Predictions of a model fitted to DFT for materials that may not exist (not first-principles results):

We ran ML-r²SCAN on Tb3PSe2 [Immm, #71] and found that its reflection dip wavelength λ_dip is 562 nm.
We ran ML-r²SCAN on Hf2Fe3In [P4/mmm, #123] and found that its reflection dip wavelength λ_dip is 477 nm.
When CrCo2AuC [P4/mmm, #123] is calculated with ML-r²SCAN, the reflection dip wavelength λ_dip is 440 nm.
When HfTaRu [Imma, #74] is calculated with ML-r²SCAN, the reflection dip wavelength λ_dip is 592 nm.
When Y4Fe9SnSb3 [Cm, #8] is calculated with ML-r²SCAN, the reflection dip wavelength λ_dip is 492 nm.
We ran ML-r²SCAN on Nb2Zn3CoPd5 [Amm2, #38] and found that its reflection dip wavelength λ_dip is 487 nm.
We ran ML-r²SCAN on YCuBC [P4/nmm, #129] and found that its reflection dip wavelength λ_dip is 480 nm.
When CuAl2S4 [I-42m, #121] is calculated with ML-r²SCAN, the reflection dip wavelength λ_dip is 623 nm.
When TiCo3Cr4 [P4/mmm] is calculated with ML-r²SCAN, the reflection dip wavelength λ_dip is 597 nm.
We ran ML-r²SCAN on Ca2Sn3ZnGa4 [P-4m2, #115] and found that its reflection dip wavelength λ_dip is 565 nm.
We ran ML-r2SCAN+rVV10 on Ti4PSe5 [C2/m, #12] and found that its reflection dip wavelength λ_dip is 466 nm.
We ran ML-r²SCAN on CoNi2As4 [C2/m, #12] and found that its reflection dip wavelength λ_dip is 476 nm.
We ran ML-r²SCAN on BaCd2Sn9Au9 [Fm-3m, #225] and found that its reflection dip wavelength λ_dip is 605 nm.
When YScRu2 [P4/mmm] is calculated with ML-r²SCAN, the reflection dip wavelength λ_dip is 514 nm.
When PtZnB [C2, #5] is calculated with ML-r²SCAN, the reflection dip wavelength λ_dip is 578 nm.
We ran ML-r²SCAN on CaNi2In5 [Immm, #71] and found that its reflection dip wavelength λ_dip is 480 nm.